As1 Cs1 H2 O3 (P21/c), (1 0 0) surface | ML-r2SCAN meta-GGA | ionization energy: 6.1 eV
non-crystalline Si24.6La10.5O64.9 | an ML model of a learned potential | specific mass: 3.5 g cm⁻³
Bi1 Na1 Se2 (R-3m), (10-14) surface | ML-r2SCAN+rVV10 | surface energy γ: 0.4 J/m2
Ru2 Sc1 (C2/c) | ML-r2SCAN meta-GGA | bulk resistivity at room temperature: 60 uOhm cm